ML estimates for materials that may not exist (not first-principles results).

We ran ML-r2SCAN with HSE06 band edges on a silver antisite on the barium site in Ag2BaGeS4 (space group Pmn21) (in the growth that favours it most) (remark: further charges may be stable) and found that its ΔH_f (E_F = E_VBM + E_g/2) is 0.04 eV.
When MgAl2(VO4)3 (space group Cc) is calculated with ML-DFT-r2SCAN, the estimated bandgap energy is 0.34 eV.
When Cs3Ba3Mg2Si4H9 (space group P3) is calculated with ML-DFT-r2SCAN, the formation energy is -0.39 eV/atom.
We ran ML-DFT-r2SCAN on a-Si0.33Y0.33Sr0.24Al0.1O1.545 (remark: a learned potential made the glass) and found that its estimated bandgap with tail states is 4.34 eV.